Ba₆Rh₂P (C2/m, monoclinic)
functional: ML-r²SCAN
Drude plasma energy ħΩ_p: 1.7 eV

Ga (010) on Pt-terminated PtCoO₂ (0001)
functional: ML-r²SCAN+rVV10
remark: this method failed a lab check
work of separation (WoS): 4.8 J/m^2

Li2PtSn (F-43m)
functional: ML-r²SCAN
enthalpy of formation: -0.7 eV atom⁻¹

Hf2Mg2Al5In5Pd6 (Cmc21)
functional: ML-r²SCAN
shear modulus: 47 GPa

Na2CdCoO4 (I-4)
functional: ML-HSE06
clamped-ion dielectric permittivity ε(∞): 3.8

PbSnO₃/BaGeO₃ grown on Ba₀.₅Pb₀.₅TiO₃(001)
functional: an ML model of a dielectric-dependent hybrid+SOC
remark: this method failed a lab check
conduction band offset (second layer relative to the first layer): -1.9 eV

(101̄1)-oriented HgSc₂Hf₂N₃ surface (P6₃/mmc, hexagonal)
functional: ML-LDA
surface energy per unit area: 2.0 J/m^2

AlNb on top of a-ZrO₂
functional: ML-r²SCAN
remark: a learned potential made the glass
work of adhesion Wad for rigid separation: 2.3 J/m^2

B2NSe (P-3m1)
functional: ML-r²SCAN+rVV10
bulk modulus K: 84 GPa

bilayer CuTe2Cl
functional: ML-r²SCAN+rVV10
remark: this method failed a lab check
interlayer separation energy: 0.33 J/m^2

PbZrₓHf₁₋ₓO₃ (x = 0.5)/LaGaₓSc₁₋ₓO₃ (x = 0.75) grown on LaInO₃(001)
functional: an ML model of a dielectric-dependent hybrid+SOC
remark: this method failed a lab check
conduction band offset (second layer relative to the first layer): 1.8 eV

(010)-oriented Li₂ZnGeS₄ surface (Pmn2₁, orthorhombic)
functional: ML-r²SCAN+rVV10
ionization energy: 6.1 eV

amorphous SiAlYON (23.3 at.% Si, 13.2 at.% Al, 3.6 at.% Y, 35.9 at.% O and 23.9 at.% N)
functional: ML-r²SCAN+rVV10
remark: a learned potential made the glass
formation energy per atom: -2.3 eV atom⁻¹

ScS (100) (Fm3̄m) on NbP (001) (I4₁md)
functional: ML-r²SCAN+rVV10
remark: this method failed a lab check
work of interfacial separation: 2.4 J/m^2

Nb₄PS₄ (P3m1, trigonal)
functional: ML-r²SCAN
Drude plasma energy ħΩ_p: 2.5 eV

LiMg₄Tc₂H₁₃ (P6₃/mmc, hexagonal), vacancy on the H sublattice
functional: ML-DD-RSH-CAM
remark: further charges may be stable
trap level Et − Ev (1+/0): 3.1 eV

LaPaO₄ (I4₁/amd, tetragonal)
functional: ML-r²SCAN
predicted Eg: 3.2 eV

(010)-oriented Lu₅Co₅Ir₈Si₂₀ surface (Amm2, orthorhombic)
functional: an ML model of the study of adsorption in HSE06 (starting from r²SCAN's structures)
ΔE_N* (HSE06): -0.8 eV

NbSi on top of a-HfO₂
functional: ML-r²SCAN
remark: a learned potential made the glass
work of adhesion Wad for rigid separation: 1.7 J/m^2

SrAl3Re5Ge3Ir (Immm)
functional: an ML model of the bands' velocities (r²SCAN, with PBEsol's spin-orbit correction)
r2SCAN plasma frequency: 2.8 eV

HgMoO₄ (mercuric molybdate) (I4₁/a, tetragonal)
functional: ML-HSE06
predicted Eg: 3.3 eV

ordered Sn₀.₂₅Ge₀.₇₅S (R3, rhombohedral), Ge self-interstitial
functional: ML-HSE06
remark: further charges may be stable
trap level Et − Ev (1+/0): 1.0 eV

Ca₂Y₅Mn₂In₅ (P3̄m1, trigonal)
functional: ML-r²SCAN
bulk modulus K: 52 GPa

F-43m AlSb(110) on P-4m2 InGaSb2(112) [zincblende (110)]
functional: ML-r²SCAN+rVV10
remark: this method failed a lab check
work of interfacial separation: 1.4 J/m^2

TlDyTe2 (R-3m), interstitial Tl
functional: ML-r²SCAN+rVV10 with HSE06 band edges
remark: further charges may be stable; 4f levels left out
trap level Et − Ev (1+/0): 0.7 eV

TiCoIr₂ (Pm3̄, cubic), neutral vacancy on the Ti sublattice, in the titanium-rich limit
functional: ML-r²SCAN
ΔEf: 4.6 eV

Zr impurity in Rh at T = 450 K
functional: ML-r²SCAN
grain boundary segregation free energy: -0.6 eV

(100)-oriented BeNbTe₃ surface (P2₁/m, monoclinic)
functional: ML-RPBE
energy of hydrogen adsorption with the revised Perdew–Burke–Ernzerhof (RPBE) functional: 0.6 eV

amorphous Co64Sn36 oxynitride with 25% N
functional: ML-r²SCAN
remark: a learned potential made the glass
static relative permittivity: 17

(221)-oriented Pd₄Cu surface (P1̄, triclinic)
functional: ML-r²SCAN
WF: 5.1 eV

ordered Hf₁.₅Zr₀.₅Co (Fmm2, orthorhombic)
functional: ML-r²SCAN
predicted Eg: 0.0 eV

amorphous SiO₂/HfO₂ gate stack with 50% Be–50% Ta oxide dipole layer
functional: ML-r²SCAN
remark: a learned potential made the glass; this method failed a lab check; the HfO2 is largely crystalline
gate threshold voltage shift: 0.02 V